Approximate values from a learned model for known or invented materials

At the ML model of a dielectric-dependent hybrid+SOC level, Sr0.5Pb0.5HfO3/Sr0.5Ca0.5HfO3 on Ba0.5Pb0.5Hf0.25Sn0.75O3(001) (remark: this method failed a lab check) shows a hole barrier from the first layer into the second of 1.15 eV.
At the ML-DFT (r2SCAN) level, tetragonal Fr₂CaH₄ (#139) shows a hole mass of 1.47 m_e.
According to ML-DFT-PBEsol, the (0001) surface of Zr4SiC3 (P63/mmc) has a work function of 4.70 eV.
At the ML-hybrid DFT (HSE06) level, monoclinic HoScTe₃S₉ (#5) shows an electronic permittivity of 8.1.
At the ML-r²SCAN+rVV10 level, glassy 64.8HfO₂·25.3ZrO₂·9.9La₂O₃ (remark: a learned potential made the glass) shows a Young's modulus of 129 GPa.
According to ML-DFT (r2SCAN), monoclinic Ca₃Al₄Ga₄PtO₁₆ (#13) has a hole mass of 8.9 m_e.
At the ML-DFT (r2SCAN) level, glassy 46.1SiO₂·33.7SrO·12.4Y₂O₃·7.9TiO₂ (remark: a learned potential made the glass) shows a formation energy of -3.30 eV/atom.
According to ML-DFT (r2SCAN), rhombohedral Y₄Zn₃Sn (#166) has a plasma frequency of 2.99 eV.
At the ML-r²SCAN+U level, monoclinic SrNi₆SnTe₈O₂₄ (#8) shows a formation energy of -1.33 eV per atom.
According to ML-DFT (r2SCAN), SrMo2O5 (Cccm) has an estimated band gap of 0.00 eV.
At the ML-PBEsol+U level, tetragonal CsAcTe₂F₁₀ (#82) shows an electronic permittivity of 2.54.
According to ML-DFT (r2SCAN), orthorhombic Mn₂Pd₅Si (#55) has a plasma frequency of 2.90 eV.
At the ML-r²SCAN+rVV10 level, orthorhombic Ca₃Al₂Sb₄ (#58) shows a mean electron effective mass of 0.31 electron masses.
According to ML-r²SCAN+rVV10, R-3c AlF3(10-11) on P6/mmm LaCu2(0001) (remark: this method failed a lab check) has a work of separation of 1.46 J/m².
At the ML-r²SCAN+rVV10 with HSE06 band edges level, I-42d ZnSnP2(110) on P63/mmc InSe(0001) shows a valence offset (film less substrate) of 0.22 eV.
At the ML-r²SCAN+rVV10 with HSE06 band edges level, P6₃/mmc MoS₂(0001)/Cmcm La₃TaO₇(110) shows a valence offset (film less substrate) of 0.15 eV.